Machine-learning estimates, not calculations

{"formula": "θ-Al2O3", "sg": "C2/m", "case": "one Mg atom in place of a host Al atom as a nearest neighbour of substitutional Sc on the Al site", "xc": "ML-estimated HSE06", "binding energy for all-neutral constituents [eV]": 0.21}